Approximate values from a learned model for real and hypothetical materials:

At the ML-r2SCAN level, rhombohedral Y3ScS6 (R-3) shows a mean electron mass of 1.80 m_e.

At the ML-r2SCAN level, amorphous Fe94Sc3W3 alloy (remark: a learned potential made the glass) shows a formation energy of 0.15 eV/atom.

At the ML-HSE06 level, the oxygen self-interstitial (O_i) in monoclinic C10H6O2S2 (P2_1/c) (remark: further charges may be stable) shows a transition level above valence band (+1/0) of 0.22 eV.

At the ML-r2SCANh level, orthorhombic ZnTiWO6 (Pbcn) (remark: without LO-TO splitting) shows a top optical phonon of 910 cm-1.

At the ML-r2SCAN level, the (10-1) surface of Ca2Hf3O8 (C2/m) (from the bulk band edges) shows an ionization energy of 6.87 eV.

At the ML-r2SCAN+rVV10 with HSE06 band edges level, Tb(0001) (P6_3/mmc) on a ZnO(10-10) (P6_3mc) substrate (remark: this method failed a lab check; 4f levels left out) shows an electron barrier of -0.21 eV.

At the ML-r2SCAN+rVV10 level, the monoclinic AgZn2InS4(010) surface (Cm) shows a surface energy of 0.57 J/m2.

According to an ML model of a dielectric-dependent hybrid + SOC, the interface of NaTaO3 with Sr0.5Pb0.5Sn0.75Ge0.25O3, coherently strained to (001)-oriented SrTiO3 (remark: this method failed a lab check) has an electron barrier from the first layer into the second of -0.48 eV.

According to ML-r2SCAN, orthorhombic TeHf (Cmcm) (remark: without LO-TO splitting) has a top optical phonon of 176 cm-1.

At the ML-r2SCAN+rVV10 level, cubic strontium polonide (Fm-3m) (remark: without LO-TO splitting) shows a top optical phonon of 108 cm-1.

At the ML-r2SCAN level, a neutral vacancy on the iron sublattice (V_Fe) in cubic PaFe2Al (Fm-3m) (Fe-rich) shows a defect formation energy of -0.04 eV.

At the ML-r2SCAN+rVV10 level, bilayer CdCuZrS4 (remark: this method failed a lab check) shows a work of separation of 0.360 J/m².

According to ML-r2SCAN, hexagonal CsSr4YAs4 (P6_3/mmc) has a hole mass of 0.54 m_e.

At the ML-RPBE level, the monoclinic Ni2Zr2Rh2In5(001) surface (P2/m) shows an adsorption energy of CO by RPBE of -0.74 eV.

At the ML-HSE06 + SOC level, CdSe/In0.4375Al0.3125Ga0.25As on InP(001) (remark: this method failed a lab check) shows an electron barrier from the first layer into the second of 0.41 eV.

According to ML-r2SCAN, a neutral vacancy on the copper sublattice (V_Cu) in monoclinic YZrCu2Ga2 (Cm) (Cu-rich) has a defect formation energy of 1.20 eV.

According to an ML model of a learned potential, a-SiO2-Al2O3-La2O3 (26.2 mol% Al2O3 and 15.6 mol% La2O3, balance SiO2) has a density of 3.48 g/cm³.

According to ML-r2SCAN, orthorhombic Li7Zr16N24 (Pmmm) has a shear modulus of 116 GPa.

According to ML-r2SCAN+rVV10 with HSE06 band edges, a KMgH3(110) (Pm-3m)/ThS2(100) (Pnma) heterostructure has a valence offset (film less substrate) of -0.63 eV.

At the ML-r2SCAN+rVV10 level, Rh(111) in contact with Ni2B(101) (remark: this method failed a lab check) shows a work of separation of 4.65 J/m².

According to ML-r2SCAN, monoclinic Na3CrF5 (Cm) has a hole mass of 18.0 m_e.

At the ML-r2SCAN level, CaNiGa2 (Cmcm) shows a predicted band gap of 0.00 eV.

At the ML-r2SCAN level, the tetragonal Ti2RuRh(111) surface (P4/mmm) shows a work function of 4.10 eV.

At the ML-r2SCAN+rVV10 level, monolayer Sb2Te3 on IrO2(110) shows a unrelaxed work of separation of 1.44 J/m².